Machine-learning estimates, not calculations

ML-predicted r²SCAN+rVV10 predicts that tetragonal WSi2(001) deposited on rhombohedral RbHoS2(10-11) (remark: this method failed a lab check: work of separation) has a work of separation of 0.77 J/m2. ML-predicted r²SCAN+rVV10 predicts that the Na(110)/Ni2Si(100) interface (remark: this method has passed no lab check, and failed one on pairs that react) has a work of separation of 1.57 J/m2. ML-predicted r²SCAN+rVV10 predicts that hcp Os(10-10) deposited on orthorhombic VB(010) has a work of separation of 6 J/m2. ML-predicted r²SCAN+rVV10 predicts that tetragonal TiAl3(112) deposited on trirutile MgSb2O6(001) (remark: this method failed a lab check: work of separation) has a work of separation of 4.28 J/m2. ML-predicted r²SCAN+rVV10 gives tetragonal SrMoO4(001) deposited on tetragonal MgAs4(101) a work of separation of 0.68 J/m2. ML-predicted r²SCAN+rVV10 predicts that cubic LaSn3(100) deposited on orthorhombic BaI2(100) (remark: this method failed a lab check: work of separation) has a work of separation of 0.57 J/m2. ML-predicted r²SCAN+rVV10 gives P4/mmm NbIr(101) on P-31m Ta2N(11-2-1) a work of separation of 4.67 J/m2. ML-predicted r²SCAN+rVV10 predicts that C15 MgCu2(100) deposited on orthorhombic ScAlO3(100) (remark: this method failed a lab check: work of separation) has a work of separation of 1.58 J/m2. ML-predicted r²SCAN+rVV10 gives orthorhombic CaTi2O4(001) deposited on hexagonal TiB2(0001) a work of separation of 3.12 J/m2. ML-predicted r²SCAN+rVV10 predicts that Pm-3m Ti3InN(100) on I-42d CdSnP2(110) (remark: this method failed a lab check: work of separation) has a work of separation of 2.63 J/m2. ML-predicted r²SCAN+rVV10 predicts that cubic RuAl(111) deposited on cubic ZrIr3(111) has a work of separation of 4.54 J/m2. ML-predicted r²SCAN+rVV10 gives Td-WTe2(001) deposited on rhombohedral RbDyO2(10-11) (remark: this method failed a lab check: work of separation) a work of separation of 0.29 J/m2.